Surrogate-model predictions for known or invented materials (not calculations)

compound & symmetry & functional & absorptive part of the interband relative permittivity at 1 eV \\
\hline
intermetallic TaFe4Zn & I-4m2 & ML-r2SCAN & 47.0 \\
scandium copper arsenide Sc5Cu2As & I4/mcm & ML-r2SCAN & 36.5 \\
strontium nickel germanide SrNi3Ge2 & P63/mmc & ML-r2SCAN & 18.3 \\
Au3Sr2Al & Pmmn & ML-r2SCAN & 27.7 \\
Lu2Ni2Ga & Immm & ML-r2SCAN & 31.2 \\
CuNi3O4 & Pm-3m & ML-r2SCAN & 8.5 \\
lutetium molybdenum germanide LuMoGe & Amm2 & ML-r2SCAN & 30.3 \\
Ca2Zn7Al3 & P2/m & ML-r2SCAN & 30.5 \\
intermetallic Hf3Au & Pm-3n & ML-r2SCAN & 37.5 \\
intermetallic PdCu2Au & Fm-3m & ML-r2SCAN & 22.1 \\
BaPt2PdGa4 & Pm & ML-r2SCAN & 35.2 \\
Sn5GeS6 & C2/m & ML-r2SCAN+rVV10 & 15.5 \\